Estimated by a model fitted to DFT

## Cu₂SnTe₃(121)/monoclinic MoO₂(101̄) interface
ML-predicted r2SCAN+rVV10 results
work of separation: 0.83 J/m²

## Pm-3m HoTl(110) on Fm-3m Pd(111)
ML-predicted r2SCAN+rVV10 results
work of separation: 3.74 J/m²

## YGa₂(112̄0)/Cs₂SnCl₆(111) interface
ML-predicted r2SCAN+rVV10 results
remark: this method failed a lab check: work of separation
work of separation: 1.12 J/m²

## Ru(0001)/Tl₂PtCl₆(111) interface
ML-predicted r2SCAN+rVV10 results
remark: this method failed a lab check: work of separation
work of separation: 1.06 J/m²

## ScPt(111)/Fe₃C(110) interface
ML-predicted r2SCAN+rVV10 results
work of separation: 3.19 J/m²

## LaRh₂(110)/hexagonal MoTe₂(0001) interface
ML-predicted r2SCAN+rVV10 results
remark: this method failed a lab check: work of separation
work of separation: 1.32 J/m²

## Zr₃Ge(100)/Th(100) interface
ML-predicted r2SCAN+rVV10 results
work of separation: 2.57 J/m²

## GeF₂(101)/Al₄CO₄(110) interface
ML-predicted r2SCAN+rVV10 results
work of separation: 1.17 J/m²

## TaMoN(001)/hexagonal MoS₂(0001) interface
ML-predicted r2SCAN+rVV10 results
remark: this method failed a lab check: work of separation
work of separation: 0.9 J/m²

## Nb₄N₅(001)/Nb₃Si₂(100) interface
ML-predicted r2SCAN+rVV10 results
work of separation: 3.48 J/m²

## Re(101̄1)/Ag₃Sn(001) interface
ML-predicted r2SCAN+rVV10 results
work of separation: 3.27 J/m²

## TbZn(100)/Mo₅Si₃(110) interface
ML-predicted r2SCAN+rVV10 results
work of separation: 3.52 J/m²